C-type Gd2O3, V_Gd migration, ion charge: 3, path: the easiest
functional: ML-r²SCAN on a learned potential's paths
migration barrier: 2.48 eV

orthorhombic CdIrO3 [No. 63], V_Cd migration, path: the easiest
functional: ML-r²SCAN on a learned potential's paths
migration barrier: 0.94 eV

rhombohedral CdMg3Se4 [No. 160], Cd interstitial migration, ion charge: 2, path: the easiest
functional: ML-r²SCAN on a learned potential's paths
migration barrier: 0.58 eV

Tl7V3CoHg2 [P-62m], V migration by the vacancy mechanism, path: the easiest
functional: ML-r²SCAN on a learned potential's paths
migration barrier: 1.47 eV

tetragonal KV2O4 [No. 88], Vac_K migration, ion charge: 2, path: the easiest
functional: ML-r²SCAN on a learned potential's paths
migration barrier: 0.55 eV

hexagonal In3W2Se7 [No. 174], V_In migration, ion charge: 1, path: the easiest
functional: ML-HSE06 on a learned potential's paths
migration barrier: 0.87 eV

orthorhombic LuMnGe2 [No. 55], V_Ge migration, path: the easiest
functional: ML-r²SCAN on a learned potential's paths
migration barrier: 0.78 eV

monoclinic Hf3ZrSi3Ge [No. 11], V_Si migration, path: the easiest
functional: ML-r²SCAN on a learned potential's paths
migration barrier: 1.07 eV

tetragonal TlHgInTe4 [No. 82], In interstitial migration, ion charge: 2, path: the easiest
functional: ML-r²SCAN+rVV10 on a learned potential's paths
migration barrier: 0.79 eV

cubic NiPt7 [No. 225], V_Pt migration, path: the easiest
functional: ML-r²SCAN on a learned potential's paths
migration barrier: 1.21 eV

monoclinic CaLa2Al10O19 [No. 5], Ca interstitial migration, ion charge: 2, path: the easiest
functional: ML-r²SCAN on a learned potential's paths
migration barrier: 1.73 eV

triclinic BaGe(PO4)2 [No. 2], V_Ba migration, ion charge: 2, path: the easiest
functional: ML-HSE06 on a learned potential's paths
migration barrier: 1.83 eV

Zn3CoSe4 [Pnna], Co migration by the vacancy mechanism, charge: 2, path: the easiest
functional: ML-HSE06 on a learned potential's paths
migration barrier: 1.29 eV

KNa3(O2)4 [C2/m], O migration by the interstitial mechanism, charge: 1, path: the easiest
functional: ML-r²SCAN on a learned potential's paths
migration barrier: 0.63 eV

monoclinic InNbO4 [No. 12], V_In migration, ion charge: 3, path: the easiest
functional: ML-HSE06 on a learned potential's paths
migration barrier: 1.59 eV

tetragonal Ba3Al2O5S [No. 123], Ba interstitial migration, ion charge: 2, path: the easiest
functional: ML-HSE06 on a learned potential's paths
migration barrier: 0.46 eV